Properties predicted by machine learning for materials that may not exist (not calculations).

[ML-r²SCAN] Na3Ba3AlP4 (P63mc): electronic permittivity by r2SCAN = 6.71
[ML-r²SCAN] (001) Ir6BeZn4Si surface (P4mm, No. 99): surface energy = 2.17 J/m2
[ML-r²SCAN] amorphous ZrO2–Tc3Re interface (remark: a learned potential made the glass; this method failed a lab check): effective work function = 4.21 eV
[ML-RPBE] (100) Ta2Fe17 surface (P422, No. 89): adsorption energy of O by RPBE = -1.59 eV
[ML-r²SCAN with HSE06 band edges] α-FeSi2 on top of AlAs (110) (remark: this method failed a lab check): electron barrier = 0.79 eV
[an ML model of a dielectric-dependent hybrid with spin–orbit coupling] CaSnO3/NaTaO3 on GdScO3(001) (remark: this method failed a lab check): electron barrier from the first layer into the second = -0.18 eV
[ML-r²SCANh] NaNiCu23As7Te32 (P-42m): predicted band gap = 0.00 eV
[ML-r²SCAN] fcc V, dilute Ag impurity: heat of solution from its element = 0.95 eV
[ML-r²SCAN] MgNiSi2O6 (C2/c): predicted band gap = 3.35 eV
[ML-r²SCAN] Li4Au5 (I-4m2, No. 119), neutral V(Li) defect, under lithium-rich conditions: formation energy = 1.42 eV
[ML-r²SCAN+rVV10 with HSE06 band edges] Rb2PtC2 (10-10)/RbDyO2 (0001) junction (remark: 4f levels left out): valence offset (film less substrate) = 1.57 eV
[ML-r²SCAN] K4Na6Cr5O20 (Cmmm, No. 65): bulk modulus = 36.1 GPa